# Surrogate-model predictions for materials that may not exist (not simulated directly)

When Ag(001) on YOF(0001) (rhombohedral oxyfluoride structure) is calculated with ML-r2SCAN+rVV10 with HSE06 band edges, the n-type barrier height is 2.9 eV.
We ran ML-DFT (PBEsol) on the Am4Ge12O9(101) surface (I4/mmm) and found that its surface energy per unit area is 0.8 J/m².
We ran ML-r2SCAN meta-GGA on Be7Sb16Sn8Zn (I-4) and found that its m_e* is 0.26 m_0.
When the C4Sc4Ti(001) surface (C2/m) is calculated with ML-r2SCAN meta-GGA, the work function Φ is 2.9 eV.